Estimates, from a fitted model

For each compound: ML-estimated Debye temperature θ_D [K]; ML-estimated room-temperature thermal conductivity [W/(cm K)]
Ba0.83Sr0.17Pb3: 130 0.10
Mn6PrGe6: 455 0.036
TiCrNdCuO6: 495 0.028
Ta0.9Nb0.1Fe1.23Te3: 183 0.016
OsGa3Yb: 248 0.11
GdCoO3: 463 0.056
Sn7Hf4Sm4 (I4/mmm, no. 139): 241 0.12
Ge0.02Pb0.9Se0.98S0.1: 161 0.009
Pt0.09Ir0.91: 366 0.8
Pd2SnLu2: 208 0.20
Bi5Ga4Ba5: 154 0.010
Sc6SmTe2: 287 0.055
CdSeBr: 160 0.0078
Hf3Cr7: 355 0.077